Machine-learning estimates, not calculations

formula & space group & system & functional & remark & result \\
\hline
low quartz (SiO2) & - & As_Si–Hf_Si & ML-predicted HSE06 & - & binding energy of the complex for neutral defects (energy cost of separating the pair) 0.35 eV \\
diamond cubic Si & - & As_Si–Mn_i & ML-predicted HSE06 & shallow levels aren't counted & Ec − ε(+/0) 0.28 eV \\
sapphire (Al2O3) & - & Ca_Al–Li_i & surrogate HSE06 & - & binding energy of the complex for Fermi energy at the valence band edge (energy cost of separating the pair) -0.19 eV \\
wurtzite GaN & P63mc & F on N's site next to S on N's site & ML-predicted HSE06 & shallow levels aren't counted & ε(3+/+) − Ev 1.94 eV \\
α-CaF2 & - & Hf_Ca–H_i & surrogate HSE06 & shallow levels aren't counted & ε(3+/+) − Ev 4.57 eV \\
4H-SiC & P63mc & B on Si's site next to Te on Si's site & ML-estimated HSE06 & shallow levels aren't counted & ε(+/0) − Ev 2.64 eV \\
C & Fd-3m & interstitial H next to interstitial Mn & ML-HSE06 & shallow levels aren't counted & ε(2+/+) − Ev 0.79 eV \\
wurtzite AlN & - & Cd_Al–Ga_Al & estimated HSE06 & - & binding energy of the complex for neutral defects (energy cost of separating the pair) 0.03 eV \\
wurtzite ZnO & - & Mo_i diffusion, q = +1 & ML-HSE06 & - & migration barrier 0.96 eV \\
monoclinic HfO2 & P21/c & In on Hf's site next to Mo on Hf's site & estimated HSE06 & shallow levels aren't counted & Ec − ε(2+/+) 5.54 eV \\
rhombohedral LaAlO3 & - & As_O–Hf_Al & surrogate HSE06 & shallow levels aren't counted & ε(+/0) − Ev 2.33 eV \\
zinc blende CdTe & F-43m & B_Cd–P_Cd & ML-HSE06 & - & binding energy of the complex for B_Cd^+ + P_Cd^+ → (B_Cd–P_Cd)^2+ (energy cost of separating the pair) -0.01 eV \\
tetragonal SrTiO3 & I4/mcm & Be on Sr's site next to Sb on Ti's site & ML-estimated HSE06 & - & binding energy of the complex for Be_Sr^0 + Sb_Ti^+ → (Be_Sr–Sb_Ti)^+ (energy cost of separating the pair) 0.11 eV \\
SiGe & F-43m & Ni migration by the interstitial mechanism, ordered zinc-blende, charge +2 & ML-HSE06 & - & migration barrier 0.65 eV \\
c-In2O3 & - & Lu_In–C_i & ML-HSE06 & - & binding energy of the complex for Lu_In^0 + C_i^+ → (Lu_In–C_i)^+ (energy cost of separating the pair) 0.17 eV \\
zinc blende InP & - & Lu_In–Fe_i & ML-HSE06 & shallow levels aren't counted & Ec − ε(2+/+) 1.12 eV \\
indium gallium zinc oxide (InGaZnO4) & P2/m & In_Ga–Lu_Zn, ordered alloy phase & ML-HSE06 & - & binding energy of the complex for In_Ga^0 + Lu_Zn^+ → (In_Ga–Lu_Zn)^+ (energy cost of separating the pair) 0 eV \\
YF3 & Pnma & Ga migration by the interstitial mechanism, orthorhombic, charge -1 & ML-HSE06 & - & migration barrier 0.68 eV \\
HfZrO4 & Pc & P on Zr's site next to Y on Hf's site, an ordered alloy & surrogate HSE06 & - & binding energy of the complex for P_Zr^+ + Y_Hf^0 → (P_Zr–Y_Hf)^+ (energy cost of separating the pair) 0.65 eV \\
periclase (MgO) & - & P_Mg–P_O & ML-predicted HSE06 & shallow levels aren't counted & ε(4+/2+) − Ev 0.94 eV \\
HfSiO4 & I41/amd & pair made of Y replacing Si and an interstitial vanadium atom & ML-HSE06 & - & binding energy of the complex for Y_Si^- + vanadium_i^2- → (Y_Si–vanadium_i)^3- (energy cost of separating the pair) -0.23 eV \\
monoclinic ZrO2 & - & Si_Zr–Zn_Zr & ML-HSE06 & shallow levels aren't counted & ε(+/0) − Ev 0.71 eV \\
GeO2 & P3121 & Co migration by the interstitial mechanism, α-quartz, charge 0 & surrogate r2SCAN & - & migration barrier 0.4 eV \\
β-Ga2O3 & C2/m & Fe on Ga's site next to Sb on Ga's site & ML-HSE06 & - & binding energy of the complex for Fermi energy at mid-gap (energy cost of separating the pair) 0.05 eV \\